Rough figures, taken from calculations and perturbed at random.

Density functional theory with approximate HSE06 puts the binding energy Eb (neutral defects, positive if bound) for the carbon-arsenic pair (C_Si–As_Si) in diamond cubic Si (Fd3̄m, no. 227) at about -0.08 eV.
The binding energy Eb (neutral defects, positive if bound) obtained with approximate HSE06 for a vacancy of Ga next to a vacancy of O in β-Ga2O3 (C2/m) (remark: v_Ga–v_O can rearrange into a lower defect; v_Ga can rearrange into a lower defect) is 4.98 eV.
Going by approximate HSE06, the binding energy Eb (neutral defects, positive if bound) for the lithium-zirconium pair (Liᵢ–Zr_Si) in low quartz (SiO₂) should be about 1.7 eV.
For the zinc-nitrogen pair (Zn_Al–N_O) in α-Al₂O₃, the binding energy Eb (neutral defects, positive if bound) at the approximate HSE06 level of theory is 1.30 eV.
Using approximate HSE06, we find that the binding energy Eb (neutral defects, positive if bound) for interstitial H next to interstitial H in zinc-blende GaP (F-43m) is 2.7 eV.
Next is the phosphorus-oxygen pair (P_C–O_C) in 4H-SiC, where approximate HSE06 puts the binding energy Eb (neutral defects, positive if bound) at about 0.9 eV.
The approximate HSE06 binding energy Eb (neutral defects, positive if bound) for the nitrogen-chlorine pair (N_S–Cl_S) in 2H-WS₂ (P6₃/mmc, no. 194) is about 1.38 eV.
With approximate HSE06, the binding energy Eb (neutral defects, positive if bound) for the zinc-sulfur pair (Znᵢ–S_O) in wurtzite ZnO is 0.2 eV.
The approximate HSE06 result for the binding energy Eb (neutral defects, positive if bound) of the carbon-carbon pair (C_B–C_B) in h-BN (P6₃/mmc, no. 194) is -0.3 eV.
The binding energy Eb (neutral defects, positive if bound) that approximate HSE06 assigns to the hydrogen-phosphorus pair (Hᵢ–P_Ge) in diamond-cubic Ge (Fd3̄m, no. 227) is 2.03 eV.
The approximate HSE06 binding energy Eb (neutral defects, positive if bound) for the zinc-cadmium pair (Zn_Ga–Cd_Ga) in 3C-GaP is 0.3 eV.
Going by approximate HSE06, the binding energy Eb (neutral defects, positive if bound) for the silicon-calcium pair (Si_Hf–Ca_Hf) in monoclinic HfO₂ (remark: the host may rearrange around Ca_Hf–Si_Hf(0); the host may rearrange around Ca_Hf(0)) should be 1.27 eV.
According to approximate HSE06, the binding energy Eb (neutral defects, positive if bound) for the vacancy-indium pair (V_O–In_Ga) in monoclinic Ga₂O₃ equals 0.35 eV.
